Properties predicted by machine learning for known or invented materials (not calculations).

crystal & symmetry & system & functional & remark & transition level above valence band (0/-1) [eV] \\
\hline
BaY₂TiO₆ & Cmcm, No. 63 & chlorine incorporated on the oxygen sublattice & ML-r²SCAN with HSE06 band edges & further charges may be stable & 4.7 \\